Estimated by a model fitted to DFT

According to estimated r2SCAN meta-GGA, Nb migration by the vacancy mechanism in Ge (Fd-3m) (diamond-cubic, on Ge's site, paired with a vacancy of Ge, charge -2) has a migration barrier of 1.29 eV.